* monoclinic La4Al3Zn3Ga2 in No. 8: ML-r²SCAN B0 62 GPa
* orthorhombic Ba2BiCoO5 in No. 19: ML-r²SCAN+U ΔEf -2.10 eV/atom
* monoclinic Tl2Cd7Te10 in No. 5: ML-r²SCAN and r²SCAN+rVV10 high-frequency relative permittivity 9.1
* Pd(111) on TeO2(101) (paratellurite structure): ML-r²SCAN+rVV10 (remark: this method failed a lab check) ideal work of separation 0.98 J m⁻²
* copper (Cu), isolated Ba impurity: ML-r²SCAN solution energy relative to the elemental solute 4.31 eV
* rhombohedral SrScO2(0001) slab in No. 166: ML-r²SCAN electron work function 3.30 eV
* orthorhombic In2TeS4 in No. 51, In vacancy (V_{In}), in the growth that favours it most: ML-r²SCAN+rVV10 with HSE06 band edges (remark: further charges may be stable) formation energy ΔEf with the Fermi level at the center of the bandgap 0.97 eV
* amorphous SiS (atomic ratio Si:S = 14:86): ML-r²SCAN+D3 (remark: a learned potential made the glass) formation energy E_f -0.23 eV/atom